Surrogate-model predictions

According to ML-predicted r²SCAN+rVV10, a Ru(0001)/VFeSb(100) stack (remark: this method failed a lab check: work of separation) has an ideal work of separation (W_sep) of 3.7 J m-2.

According to ML-predicted r²SCAN+rVV10, a LaCuO3(11-20)/Sc3InN(110) stack has an ideal work of separation (W_sep) of 5.1 J m-2.

According to ML-predicted r²SCAN+rVV10, a BaZnF4(010)/LaInO3(001) stack has an ideal work of separation (W_sep) of 1.1 J m-2.

At the ML-predicted r²SCAN+rVV10 level, a Hf3AlN(001)/Pd3Sn(110) stack shows an ideal work of separation (W_sep) of 4.1 J m-2.